Surrogate-model predictions

orthorhombic hafnium oxide in Pca21, no. 29, As–La defect pair (As_Hf–La_Hf)
functional: surrogate hybrid DFT (HSE06)
binding energy (positive if they attract) (As_Hf(+1) + La_Hf(0) → As_Hf–La_Hf(+1)): 0.62 eV